Estimates for ideal, clean interfaces

At the estimated r2SCAN+rVV10 level, P6₃/m Nb₃S₄(101̄0) deposited on P4̄m2 Si₃Ge(112) [diamond structure (110)] (remark: this method failed a lab check: work of separation) shows a work of separation of 1.8 J m⁻².
At the estimated r2SCAN+rVV10 level, Im3̄m Na(100) deposited on R3̄m B₁₃C₂(0001) shows a work of separation of 1.64 J m⁻².
At the estimated r2SCAN+rVV10 level, P6/mmm YB₂(101̄1) deposited on Fm3̄m RbCl(100) (remark: this method failed a lab check: work of separation) shows a work of separation of 0.43 J m⁻².
According to estimated r2SCAN+rVV10, R3̄m Bi(0001) deposited on P6₃mc Ru₇B₃(101̄0) has a work of separation of 2.09 J m⁻².
According to estimated r2SCAN+rVV10, Pd₂Si(0001) (Fe2P structure) with a RuAl(110) overlayer (remark: this method has passed no lab check, and failed one on pairs that react) has a work of separation of 3.55 J m⁻².
According to estimated r2SCAN+rVV10, Sc-terminated ScB₂(0001) (aluminium diboride structure) with a Ca(001) overlayer (remark: this method has passed no lab check, and failed one on pairs that react) has a work of separation of 1.5 J m⁻².
At the estimated r2SCAN+rVV10 level, P6̄2m TaN(101̄0) deposited on P4₂/mnm TaO₂(100) shows a work of separation of 4.09 J m⁻².
According to estimated r2SCAN+rVV10, I4₁md NbP(103) deposited on R3̄m LaCuO₂(112̄0) (remark: this method failed a lab check: work of separation) has a work of separation of 0.9 J m⁻².